Values estimated by a neural network for real and hypothetical materials:

ML-r²SCAN with HSE06 band edges gives carbon substituting for nitrogen ($\mathrm{C_{N}}$) in zinc antimony nitride (Zn$_{2}$SbN$_{3}$) in Imm2 (remark: further charges may be stable) a (0/-) CTL above the VBM of 0.8 eV.
ML-HSE gives magnesium substituting for aluminum ($\mathrm{Mg_{Al}}$) in Al$_{9}$In$_{2}$GaAs$_{8}$P$_{4}$ in P-1 (remark: further charges may be stable) a (0/-) CTL above the VBM of 0.1 eV.